Estimates from a network trained on simulations for real and hypothetical materials (not first-principles results).

According to ML-r2SCAN shifted to the HSE06 gap, La3AlTiS7 (P63, hexagonal) has a refractive index at 589 nm of 2.27. At the ML-r2SCAN+U+rVV10 shifted to the HSE06 gap level, Fe5(TeO3)6Cl2 (P1, triclinic) shows a refractive index at 589 nm of 2.21.